Machine-learning estimates, not calculations

* Pm-3m FeNi3(110) on P21/m TaSe3(10-2): estimated r²SCAN+rVV10 work of separation 2.36 J/m^2
* P6/mmm TiB2(10-11) on Fm-3m SnF3(100): estimated r²SCAN+rVV10 (remark: this method failed a lab check: work of separation) work of separation 1.1 J/m^2
* film of orthorhombic VB(010) on orthorhombic YSi(010): estimated r²SCAN+rVV10 work of separation 2.67 J/m^2
* film of cubic Co₂MnSi(110) on rhombohedral BiAlO₃(112̄0): estimated r²SCAN+rVV10 (remark: this method failed a lab check: work of separation) work of separation 1.83 J/m^2
* film of rhombohedral Sb(0001) on orthorhombic V₂B₃(111): estimated r²SCAN+rVV10 work of separation 1.13 J/m^2
* film of fcc Rh(111) on cubic ZrIr₃(100): estimated r²SCAN+rVV10 work of separation 5.35 J/m^2
* film of hexagonal Nb₃Se₄(101̄0) on orthorhombic Si₂N₂O(110): estimated r²SCAN+rVV10 (remark: this method failed a lab check: work of separation) work of separation 1.43 J/m^2
* film of tetragonal CuAu(001) on rhombohedral PdCoO₂(011̄2): estimated r²SCAN+rVV10 work of separation 2.32 J/m^2